Surrogate-model predictions

rock-salt ErAs(100) with a cubic ZrN(100) overlayer was studied in ML-estimated r2SCAN+rVV10, where its work of separation W_sep equals 1.4 J/m².